Surrogate-model predictions

## ZrSiO4 (I41/amd), Ta migration by the interstitial mechanism, zircon-type, charge +3
surrogate r2SCAN results
migration barrier: 0.6 eV

## BN (P63/mmc), +3 state of Cl_N–V_N pair, hexagonal
ML-predicted r2SCAN results
long-range migration barrier: 5.52 eV

## orthorhombic Si2N2O, Cl_N–V_N complex with charge +3
ML-estimated r2SCAN results
migration barrier: 4.38 eV

## GaAs (F-43m), interstitial W atom in the +1 charge state, zinc-blende
estimated r2SCAN results
diffusion barrier: 1.11 eV